crystal; functional; remark; result
CdTe(001) contacted by Zr₅Si₃; ML-r2SCAN; -; interfacial energy per unit area (γ_int) 0.26 J m⁻²
CoAl(110) on ThO₂(111); ML-r2SCAN+rVV10; this method failed a lab check; work of separation 1.12 J m⁻²